ML-HSE06 gives rhombohedral RaSr2(AsO4)2 (R-3m) an estimated band gap Eg of 6.0 eV.